Estimates for ideal, clean interfaces

formula, functional, remark, work of separation [J/m²]
AlSb(111)A covered by AuZn(111), estimated r²SCAN+rVV10, this method failed a lab check: work of separation, 1.7